Estimates, from a fitted model

For each compound: ML-estimated enthalpy of formation from the elements [eV/atom]; ML-estimated bulk modulus [GPa]; ML-estimated heat conductivity [W/m·K]
Cs4SnBr6: -1.73, 10.6, 0.293
SrMg3: -0.06, 28.5, 25.7
P2CuO4: -1.84, 31.3, 3.04
CsRb2Sn2Hg3F15: -2.40, 33.6, 0.87
V8Mo: -0.05, 175, 24.9
Li5Y4GaS10: -1.93, 54, 1.86
TmBi2: -0.61, 59, 17.0
Ir0.77Cu0.23O2: -0.76, 249, 26.6
ZrC0.0364N0.8736: -1.88, 230, 48.1
YZn11: -0.24, 87, 40.6
MgSe2: -0.99, 58, 2.87
AuH: 0.23, 59, 10.5
Rb2LiLaBr6: -2.13, 16.1, 0.53
NClO2: -0.10, 8.5, 2.06
AlMnO4: -2.29, 107, 7.7
CsTaO3: -2.87, 65, 3.24